Machine-learning estimates, not calculations

ThIr5 (0001) [P6/mmm]/Ru (10-11) [P6_3/mmc] by estimated r2SCAN+rVV10 => separation work 5.8 J m-2
TiGe2 (010) [Fddd]/NbRuSb (110) [F-43m] by estimated r2SCAN+rVV10 (remark: this method failed a lab check: work of separation) => separation work 2.7 J m-2
P-6m2 WC(10-11) on P4/mmm NbIr(110) by estimated r2SCAN+rVV10 => separation work 5.4 J m-2
Fm-3m Ag(100) on I4/mcm V5Si3(100) by estimated r2SCAN+rVV10 => separation work 2.7 J m-2
ZrTe2 (0001) [P-3m1]/Ga2AsP (100) [P-4m2] [zincblende (110)] by estimated r2SCAN+rVV10 (remark: this method failed a lab check: work of separation) => separation work 0.3 J m-2
NbSi2 (10-10) [P6_222]/IrSb3 (110) [Im-3] by estimated r2SCAN+rVV10 (remark: this method failed a lab check: work of separation) => separation work 2.7 J m-2
Cmc21 Gd3GaO6(110) on Pnnm RuSb2(110) by estimated r2SCAN+rVV10 => separation work 0.6 J m-2
Nb (110)/BaSO4 (100) interface by estimated r2SCAN+rVV10 (remark: this method failed a lab check: a work of adhesion's change between two substrates) => ideal work of separation (W_sep) 0.9 J m-2
Yb (111) [Fm-3m]/Cd2GeAs4 (100) [Pnma] by estimated r2SCAN+rVV10 (remark: this method failed a lab check: work of separation) => separation work 1.9 J m-2
VRh3 (110) [Pm-3m]/La2Zr2O7 (110) [Fd-3m] by estimated r2SCAN+rVV10 (remark: this method failed a lab check: work of separation) => separation work 1.7 J m-2
MnIr (112) [P4/mmm]/GeTe (11-20) [R3m] by estimated r2SCAN+rVV10 (remark: this method failed a lab check: work of separation) => separation work 2.3 J m-2
Si (110) [Fd-3m]/CdTe (100) [F-43m] by estimated r2SCAN+rVV10 => separation work 1.2 J m-2